# Neural-network predictions for real and hypothetical materials

* P63/mmc Zr2N2S(0001) on F-43m AlP(110): ML-r2SCAN+rVV10 with HSE06 band edges valence offset (film less substrate) -0.26 eV